Machine-learning estimates, not calculations

{"compound": "Li(110)–baddeleyite-type ZrO2(−111) interface", "method": "ML-estimated r²SCAN+rVV10", "remark": "this method failed a lab check: a work of adhesion's change between two substrates", "work of separation [J m⁻²]": 1.3}
{"compound": "film of NiGe(101) on Ru(0001)", "method": "ML-estimated r²SCAN+rVV10", "work of separation [J m⁻²]": 4}
{"compound": "Zr(0001) on Y-ended YB2(11−21) (aluminium diboride structure)", "method": "ML-estimated r²SCAN+rVV10", "remark": "this method has passed no lab check, and failed one on pairs that react", "work of separation [J m⁻²]": 2.5}
{"compound": "film of NbP(001) on Cu(100)", "method": "ML-estimated r²SCAN+rVV10", "work of separation [J m⁻²]": 3.6}
{"compound": "film of Au(110) on PdCoO2(01-12)", "method": "ML-estimated r²SCAN+rVV10", "work of separation [J m⁻²]": 1.6}
{"compound": "Pnma PtGe(001) on Pbcn FeAl3Si2(001)", "method": "ML-estimated r²SCAN+rVV10", "work of separation [J m⁻²]": 2.8}
{"compound": "film of KAlF4(001) on Sr3BiN(110)", "method": "ML-estimated r²SCAN+rVV10", "work of separation [J m⁻²]": 0.5}
{"compound": "film of Ge2As2Te5(0001) on As2Te3(001)", "method": "ML-estimated r²SCAN+rVV10", "work of separation [J m⁻²]": 0.3}
{"compound": "film of RhSi(111) on TmIn3(111)", "method": "ML-estimated r²SCAN+rVV10", "work of separation [J m⁻²]": 3}
{"compound": "R-3m Y2C(0001) on P63/mmc Dy(10-10)", "method": "ML-estimated r²SCAN+rVV10", "work of separation [J m⁻²]": 1.7}
{"compound": "film of LaMg2(100) on SrPd2(100)", "method": "ML-estimated r²SCAN+rVV10", "work of separation [J m⁻²]": 2.5}
{"compound": "film of Ti3AlC(100) on TaMoN(001)", "method": "ML-estimated r²SCAN+rVV10", "work of separation [J m⁻²]": 4.5}
{"compound": "I41/amd MoB(001) on I4/mcm Cr5B3(112)", "method": "ML-estimated r²SCAN+rVV10", "work of separation [J m⁻²]": 5.2}
{"compound": "film of Sm(0001) on TaSb2(20-1)", "method": "ML-estimated r²SCAN+rVV10", "work of separation [J m⁻²]": 2.4}
{"compound": "film of MoP2(010) on monoclinic MoO2(10-1)", "method": "ML-estimated r²SCAN+rVV10", "work of separation [J m⁻²]": 1.8}
{"compound": "film of YGe3(010) on Cu2ZnSnS4(001)", "method": "ML-estimated r²SCAN+rVV10", "remark": "this method failed a lab check: work of separation", "work of separation [J m⁻²]": 2.7}
{"compound": "film of YPt3(110) on KN3(112)", "method": "ML-estimated r²SCAN+rVV10", "remark": "this method failed a lab check: work of separation", "work of separation [J m⁻²]": 1.1}
{"compound": "film of Ti3Se4(10-10) on LiPd(0001)", "method": "ML-estimated r²SCAN+rVV10", "work of separation [J m⁻²]": 1.7}
{"compound": "film of AcH2(110) on orthorhombic CsPbBr3(010)", "method": "ML-estimated r²SCAN+rVV10", "remark": "this method failed a lab check: work of separation", "work of separation [J m⁻²]": 1.3}
{"compound": "film of Gd3BiO3(100) on AlGaAs2(112) [zincblende (110)]", "method": "ML-estimated r²SCAN+rVV10", "work of separation [J m⁻²]": 1.3}
{"compound": "P6/mmm NbAu2(11-20) on Fm-3m Pd(111)", "method": "ML-estimated r²SCAN+rVV10", "work of separation [J m⁻²]": 4}
{"compound": "film of ZrC(100) on NdSe(100)", "method": "ML-estimated r²SCAN+rVV10", "work of separation [J m⁻²]": 1.3}
{"compound": "film of NaNO3(10-11) on KF(100)", "method": "ML-estimated r²SCAN+rVV10", "work of separation [J m⁻²]": 0.3}
{"compound": "Pt(111) on MgWO4(−111) (wolframite structure)", "method": "ML-estimated r²SCAN+rVV10", "remark": "this method failed a lab check: a work of adhesion's change between two substrates", "work of separation [J m⁻²]": 0.9}
{"compound": "film of Co2MnGe(100) on Ir(111)", "method": "ML-estimated r²SCAN+rVV10", "work of separation [J m⁻²]": 5.2}
{"compound": "Pnma GdGaO3(001) on P42/mnm MgF2(100)", "method": "ML-estimated r²SCAN+rVV10", "work of separation [J m⁻²]": 1.7}
{"compound": "film of ZrIr3(100) on NiSb(10-11)", "method": "ML-estimated r²SCAN+rVV10", "work of separation [J m⁻²]": 4}
{"compound": "film of ScS(100) on CuMnAs(100)", "method": "ML-estimated r²SCAN+rVV10", "work of separation [J m⁻²]": 1.3}
{"compound": "Pm-3m PrCd(110) on Ia-3 Ho2O3(110)", "method": "ML-estimated r²SCAN+rVV10", "remark": "this method failed a lab check: work of separation", "work of separation [J m⁻²]": 2}
{"compound": "I41/amd Sn(100) on Pn-3m Cu2O(110)", "method": "ML-estimated r²SCAN+rVV10", "remark": "this method failed a lab check: work of separation", "work of separation [J m⁻²]": 1.6}
{"compound": "Cu3Au(111)–TiSi(110) interface", "method": "ML-estimated r²SCAN+rVV10", "remark": "this method has passed no lab check, and failed one on pairs that react", "work of separation [J m⁻²]": 2.8}
{"compound": "film of RuB2(100) on ZrGeTe4(010)", "method": "ML-estimated r²SCAN+rVV10", "remark": "this method failed a lab check: work of separation", "work of separation [J m⁻²]": 1}